GaN with an amorphous Sc0.9Zr0.1O1.55 overlayer / ML-r2SCAN with hybrid band edges (remark: a learned potential made the glass; this method failed a lab check) / conduction band offset (CBO, Sc0.9Zr0.1O1.55 relative to GaN) 1.7 eV
4H-SiC with an amorphous Al0.9Si0.1S1.33N0.15 overlayer / ML-r2SCAN with hybrid band edges (remark: a learned potential made the glass; this method failed a lab check) / conduction band offset (CBO, Al0.9Si0.1S1.33N0.15 relative to 4H-SiC) 1.0 eV
WS2 monolayer with an amorphous TiO1.22N0.52 overlayer / ML-r2SCAN with hybrid band edges (remark: a learned potential made the glass; this method failed a lab check) / conduction band offset (CBO, Ti1O1.22N0.52 relative to WS2) 0.0 eV
amorphous Si0.9Mg0.1O1.9 on GaN / ML-r2SCAN with hybrid band edges (remark: a learned potential made the glass; this method failed a lab check) / conduction band offset (CBO, Si0.9Mg0.1O1.9 relative to GaN) 3.9 eV
4H-SiC with an amorphous Ge0.9Ca0.1O1.9 overlayer / ML-r2SCAN with hybrid band edges (remark: a learned potential made the glass; this method failed a lab check) / conduction band offset (CBO, Ge0.9Ca0.1O1.9 relative to 4H-SiC) 0.0 eV
4H-SiC with an amorphous Hf0.9Sr0.1O1.63N0.18 overlayer / ML-r2SCAN with hybrid band edges (remark: a learned potential made the glass; this method failed a lab check) / conduction band offset (CBO, Hf0.9Sr0.1O1.63N0.18 relative to 4H-SiC) 0.6 eV
MoTe2 monolayer with an amorphous SiHfO4 overlayer / ML-r2SCAN with hybrid band edges (remark: a learned potential made the glass; this method failed a lab check) / conduction band offset (CBO, SiHfO4 relative to MoTe2) 1.9 eV
4H-SiC with an amorphous Sr0.7Nb0.3O1.45 overlayer / ML-r2SCAN with hybrid band edges (remark: a learned potential made the glass; this method failed a lab check) / conduction band offset (CBO, Sr0.7Nb0.3O1.45 relative to 4H-SiC) -0.3 eV
amorphous La0.9Ga0.1O1.09N0.27 on 4H-SiC / ML-r2SCAN with hybrid band edges (remark: a learned potential made the glass; this method failed a lab check) / conduction band offset (CBO, La0.9Ga0.1O1.09N0.27 relative to 4H-SiC) -0.1 eV
GaN with an amorphous Sc0.9Sn0.1O1.55 overlayer / ML-r2SCAN with hybrid band edges (remark: a learned potential made the glass; this method failed a lab check) / conduction band offset (CBO, Sc0.9Sn0.1O1.55 relative to GaN) 1.3 eV
InGaP2 with an amorphous Al0.5Sr0.5O0.76N0.33 overlayer / ML-r2SCAN with hybrid band edges (remark: a learned potential made the glass; this method failed a lab check) / conduction band offset (CBO, Al0.5Sr0.5O0.76N0.33 relative to InGaP2) 1.2 eV
amorphous Ti0.8B0.2O1.63N0.18 on Si3Ge / ML-r2SCAN with hybrid band edges (remark: a learned potential made the glass; this method failed a lab check) / conduction band offset (CBO, Ti0.8B0.2O1.63N0.18 relative to Si3Ge) 0.3 eV
InAs with an amorphous Ga0.8Al0.2O1.5 overlayer / ML-r2SCAN with hybrid band edges (remark: a learned potential made the glass; this method failed a lab check) / conduction band offset (CBO, Ga0.8Al0.2O1.5 relative to InAs) 1.6 eV
4H-SiC with an amorphous Sc0.7Ga0.3S1.5 overlayer / ML-r2SCAN with hybrid band edges (remark: a learned potential made the glass; this method failed a lab check) / conduction band offset (CBO, Sc0.7Ga0.3S1.5 relative to 4H-SiC) 0.4 eV
Ga2AsSb with an amorphous Ge2In2O7 overlayer / ML-r2SCAN with hybrid band edges (remark: a learned potential made the glass; this method failed a lab check) / conduction band offset (CBO, Ge2In2O7 relative to Ga2AsSb) -0.1 eV
amorphous Al0.5Be0.5O0.76N0.33 on GaN / ML-r2SCAN with hybrid band edges (remark: a learned potential made the glass; this method failed a lab check) / conduction band offset (CBO, Al0.5Be0.5O0.76N0.33 relative to GaN) 2.3 eV
Si with an amorphous Ga0.7Dy0.3O1.5 overlayer / ML-r2SCAN with hybrid band edges (remark: a learned potential made the glass; this method failed a lab check; 4f levels left out) / conduction band offset (CBO, Ga0.7Dy0.3O1.5 relative to Si) 0.2 eV
WSe2 monolayer with an amorphous SiZnO3 overlayer / ML-r2SCAN with hybrid band edges (remark: a learned potential made the glass; this method failed a lab check) / conduction band offset (CBO, SiZnO3 relative to WSe2) 0.9 eV
InAs with an amorphous Al0.5Zn0.5O0.76N0.33 overlayer / ML-r2SCAN with hybrid band edges (remark: a learned potential made the glass; this method failed a lab check) / conduction band offset (CBO, Al0.5Zn0.5O0.76N0.33 relative to InAs) 2.0 eV
Si3Ge with an amorphous GexZr1−xO2 (x = 0.9) overlayer / ML-r2SCAN with hybrid band edges (remark: a learned potential made the glass; this method failed a lab check) / conduction band offset (CBO, Ge0.9Zr0.1O2 relative to Si3Ge) 1.0 eV
GaN with an amorphous Ca0.8In0.2O1.11N0.12 overlayer / ML-r2SCAN with hybrid band edges (remark: a learned potential made the glass; this method failed a lab check) / conduction band offset (CBO, Ca0.8In0.2O1.11N0.12 relative to GaN) 0.1 eV
amorphous P0.9La0.1O2.4 on Si / ML-r2SCAN with hybrid band edges (remark: a learned potential made the glass; this method failed a lab check) / conduction band offset (CBO, P0.9La0.1O2.4 relative to Si) 4.1 eV
GaSb with an amorphous Nb0.9Zr0.1O2.45 overlayer / ML-r2SCAN with hybrid band edges (remark: a learned potential made the glass; this method failed a lab check) / conduction band offset (CBO, Nb0.9Zr0.1O2.45 relative to GaSb) 0.7 eV
3C-SiC with an amorphous SixSn1−xO2 (x = 0.9) overlayer / ML-r2SCAN with hybrid band edges (remark: a learned potential made the glass; this method failed a lab check) / conduction band offset (CBO, Si0.9Sn0.1O2 relative to 3C-SiC) 2.5 eV